{"compound": "Ca3Gd6In4Ag", "space_group": "Cmmm", "method": "ML-DFT (r2SCAN)", "shear modulus G [GPa]": 25}
{"compound": "Ba3MgTl", "space_group": "Cmcm", "method": "ML-hybrid DFT (HSE06)", "estimated band gap E_g [eV]": 0.0}
{"compound": "Cs2Ag2MnCl6", "space_group": "C2/m", "method": "ML-r2SCAN+U+rVV10", "hole effective mass [m₀]": 2.8}
{"compound": "K2TlPuO6", "space_group": "Fm-3m", "system": "thallium diffusing interstitially, ion charge: 2, path: the easiest", "method": "ML-r2SCAN on a learned potential's paths", "diffusion barrier [eV]": 0.4}
{"compound": "MoI", "space_group": "C222", "system": "(111) surface", "method": "ML-DFT (r2SCAN)", "adsorption energy of OH calculated with the r²SCAN functional [eV]": 0.2}
{"compound": "MnIO3", "space_group": "P2_12_12_1", "system": "neutral V_{Mn} center, under manganese-rich conditions", "method": "ML-r2SCAN+rVV10", "ΔE_f [eV]": 5.9}
{"compound": "TiZr4O10", "space_group": "P-1", "system": "O_{i} center", "method": "an ML model of the study of a defect (r2SCAN, against HSE06's band edges)", "remark": "further charges may be stable", "E_form (mid-gap Fermi level, growth conditions favoring the defect) [eV]": 2.3}
{"compound": "Cu2GaBS4", "space_group": "I-4", "system": "Er on Cu's site", "method": "ML-DD-RSH-CAM", "remark": "further charges may be stable; 4f levels left out", "(+/0) donor level above the valence band [eV]": 2.3}
{"compound": "Cd3Cu3Te4As2Se2S2", "space_group": "P-1", "system": "T = 300 K", "method": "ML-DFT (r2SCAN)", "lattice thermal conductivity κ_l in the absence of isotopic disorder [W/(m·K)]": 1.1}
{"compound": "monolayer ZrS3 on Co(0001)", "method": "ML-r2SCAN+rVV10 with HSE06 band edges", "remark": "this method failed a lab check", "Schottky barrier Φ_n [eV]": 0.2}
{"compound": "Nb2GeO", "space_group": "P6_3/mmc", "system": "(10-11) slab", "method": "ML-r2SCAN+rVV10", "specific surface energy [J/m2]": 1.6}
{"compound": "PdSi on 4H-SiC(000-1)", "method": "ML-DFT (r2SCAN)", "interface energy per unit area [J/m2]": 1.6}
{"compound": "Nd2CTe", "space_group": "R-3m", "method": "ML-DFT (r2SCAN)", "bulk modulus B [GPa]": 81}
{"compound": "HfS2 monolayer contacted by IrTe2", "method": "ML-r2SCAN+rVV10 with HSE06 band edges", "remark": "this method failed a lab check", "Schottky barrier Φ_n [eV]": 0.3}
{"compound": "NpFeCu2Te2S2", "space_group": "Cc", "method": "ML-B3LYP", "static k value": 15}
{"compound": "RbNaSnTe5", "space_group": "I4/mcm", "method": "ML-hybrid DFT (HSE06)", "estimated band gap E_g [eV]": 0.8}